The numbers that follow are not calculations or measurements: all are machine-learned estimates of what the specified method would give. Some random noise has been added.

Within the ML-estimated r2SCAN approximation, the minimum segregation energy (interface minus semiconductor interior, at the most favourable site) for the H interstitial at the Si(110) face beneath a layer of Al (remark: an idealized interface) takes the value -1.1 eV.
For N at an interstitial site at an interface site in the Ru/Ge(111) stack (remark: an idealized interface), the segregation energy (negative when the best interface site is more stable than a site inside the semiconductor) at the ML-estimated r2SCAN level of theory is about -2.1 eV.
The ML-estimated r2SCAN solute segregation energy (energy with the dopant at its preferred interface site less that with it in the semiconductor) for As at a site normally held by Si at the plane of contact between Zr3Cu4Si2 and Si(110) (remark: an idealized interface) is -1.42 eV.
ML-estimated r2SCAN puts the segregation energy (final minus initial energy as the dopant leaves the semiconductor interior for the best interface site) for N occupying one Ge site at the interface of Ge(110) with an overlayer of Be (remark: an idealized interface) at -2.66 eV.
The predicted relaxed work of separation for the interface between CuAu(101) and B-ended aluminium diboride-type NbB2(0001) containing N at an areal density of 8.0 nm^-2 (remark: not checked against measurements), using ML-estimated r2SCAN, is 0.3 J/m2.
Question: For the nearest-neighbour pair of W at a site normally held by Ge and a single Co atom replacing Si in SiGe, what is the neutral-pair binding energy (positive when the pair is more stable than its separate neutral parts) in ML-estimated HSE06? Answer: 1.61 eV.
Entry for the amorphous Ti0.8Si0.2O2/SiGe(001) heterointerface hosting the Au interstitial (remark: an idealized interface; a learned potential made the glass): ML-estimated r2SCAN segregation energy (negative when the best interface site is more stable than a site inside the semiconductor) = about -0.9 eV.
When the Hf_i defect next to Si substituting for O in polar orthorhombic HfO2 (remark: all defects neutral) is treated with ML-estimated HSE06, the defect-defect binding energy is about 2.5 eV.
ML-estimated r2SCAN predicts the solute segregation energy (energy with the dopant at its preferred interface site less that with it in the semiconductor) for the N_i defect at the interface of Si(001) with an overlayer of amorphous AlO1.29N0.14 (remark: an idealized interface; a learned potential made the glass) to be -1.7 eV.
For an extra Co atom between lattice sites held at the dopant-decorated vacancy GaV in Ge (Fd-3m), ML-estimated HSE06 gives the interstitial binding energy (relative to the existing neutral cluster and a distant neutral interstitial, positive if bound) as 3.50 eV.
The predicted minimum segregation energy (interface minus semiconductor interior, at the most favourable site) for amorphous TiO2 on Si(001) with the W_i defect at the interface (remark: an idealized interface; a learned potential made the glass), using ML-estimated r2SCAN, is 0.1 eV.
If you need the binding energy (neutral pair relative to its separate neutral parts, positive if bound) for germanium containing an extra Ag atom between lattice sites and a substitutional Sr atom as nearest neighbours, ML-estimated HSE06 gives 2.06 eV.
For a complex of substitutional Sb on the Zn site and Br occupying one Te site at nearest-neighbour separation in zinc-blende ZnTe, the ML-estimated HSE06 neutral-pair binding energy is 1.3 eV.
